Estimates for ideal, clean interfaces

- Cmcm BaZnOS(010) on Fddd SrN6(011): estimated r2SCAN+rVV10 interfacial work of separation 0.8 J m⁻²
- hexagonal MnTe(0001) on monoclinic As2Te3(001): estimated r2SCAN+rVV10 interfacial work of separation 0.5 J m⁻²